ML estimates for known or invented materials

compound  symmetry  system  method  remark  result
tetragonal NaO$_{4}$VZn  I-4  -  ML-r2SCAN  -  electron effective mass 3.6 m_e
hexagonal Nb$_{2}$O$_{8}$Sr$_{3}$  P6$_{1}$  -  ML-r²SCAN+rVV10  -  hole mass 13.9 m_e
cubic Al$_{6}$CoY$_{2}$  Fm-3m  (110) facet  ML-r2SCAN  -  surface energy 1.42 J/m2
Ca(BF4)F  C2/c  -  ML-HSE06  -  predicted band gap 9.71 eV
rhombohedral Cl$_{6}$InKNa$_{2}$  R3  -  ML-r²SCAN+rVV10  -  hole mass 17.7 m_e
Li2CdGeS4  Pmn21  -  ML-r²SCAN+rVV10  -  mean lattice thermal conductivity with one isotope of each element at 300 K by the Boltzmann equation in r2SCAN 5.2 W/(m K)
LaNbGaAgO6  I-4  -  ML-r²SCAN+U  -  formation energy -2.58 eV/atom
K$_{2}$Se$_{3}$(110) [Cmc2$_{1}$] with an YH$_{2}$(110) [Fm-3m] overlayer  -  -  ML-r²SCAN+rVV10  this method failed a lab check  work of separation 1.69 J/m²